Surrogate-model predictions

sapphire (Al2O3), Li_Al substitution paired with a Zn_Al substitution by ML-HSE06 (remark: shallow levels aren't counted) → ε(+1/0) − E_V 0.69 eV